Throughout this document, values are a machine-learned model's estimates of what the named functional would produce, not calculations or measurements. Some random noise has been added.

System: interstitial vanadium in the interfacial region of Hf/Si(110) (remark: an idealized interface); functional: ML-predicted r2SCAN; interface segregation energy (lowest-energy interface site minus semiconductor bulk site): -2.75 eV.
If ML-predicted r2SCAN+rVV10 is used for bixbyite-type In2O3(110) coated with Ta(110), with H at a dose of 1.4e15 cm^-2 at the boundary (remark: this method failed a lab check: a work of adhesion's change between two substrates), the resulting interfacial work of separation is about 1.6 J/m2.
At the ML-predicted HSE06 level, the pairing energy (isolated neutral defects minus neutral pair, positive if bound) for a single Hf interstitial paired with vanadium occupying one Si site at nearest-neighbour distance in SiGe is 2.13 eV.
What does ML-predicted HSE06 give for the pair binding strength (energy by which the neutral pair lies below its separate neutral constituents) of bixbyite Y2O3 with the H_i defect sitting right next to S substituting for O? about 0.5 eV.
The table lists the ML-predicted HSE06 neutral complex binding energy for the N-on-O substitution paired with Cu at a site normally held by Al at nearest-neighbour distance in Al2O3 (C2/m) as 1.2 eV.
The entry for the defect in germanium made by adding the Co_i defect to the dopant-decorated vacancy S4V (remark: all defects neutral) records the ML-predicted HSE06 interstitial-to-cluster binding energy as 1.7 eV.
